Machine-learning estimates, not calculations

Q: What does ML-predicted r2SCAN+rVV10 give for a film of tetragonal MnIr(110) on full-Heusler Co$_{2}$FeAl(111)?
A: The work of separation is 4.6 J/m².

Task: estimate the ML-predicted r2SCAN+rVV10 result for a film of monoclinic MoO$_{2}$(010) on tetragonal MoSi$_{2}$(001).
Answer: work of separation 1.8 J/m²